Machine-learning estimates, not calculations

| Compound | Space group | Case | Theory | Remark | Result |
|---|---|---|---|---|---|
| HfSiO4 | I41/amd | migration of interstitial C, zircon-type, charge +2 | surrogate r2SCAN | - | migration barrier 1.6 eV |
| AlN | P63mc | Se migration by the vacancy mechanism, wurtzite, on N's site, paired with a vacancy of N, charge +2 | ML-r2SCAN | - | migration energy 4.82 eV |
| α-quartz SiO2 | P3221 | Li_Si substitution beside substitutional As on the Si sublattice | surrogate HSE06 | - | stabilization energy of the pair in As_Si(-1) + Li_Si(-3) → As_Si–Li_Si(-4) -1.42 eV |
| zinc-blende ZnTe | - | Co_int^+1 | ML-r2SCAN | - | migration energy 0.46 eV |
| In2O3 | - | C interstitial, q = 0, bixbyite | surrogate r2SCAN | - | activation energy for migration 2.22 eV |
| In0.5Ga0.5As, with In and Ga in alternate (001) planes (the real alloy is mostly random) | - | Ti on In's site next to a vacancy of As | ML-predicted HSE06 | - | complex binding energy for total charge 0 -0.08 eV |
| baddeleyite-type HfO2 | - | complex of substitutional magnesium on the hafnium sublattice and a Mn_i interstitial | ML-estimated HSE06 | shallow levels aren't counted | location of ε(-1/-2) above the valence band edge 4.13 eV |
| θ-Al2O3 | C2/m | As-on-O substitution as a nearest neighbour of Si on the Al sublattice | ML-HSE06 | - | binding energy for E_F pinned at mid-gap 1.36 eV |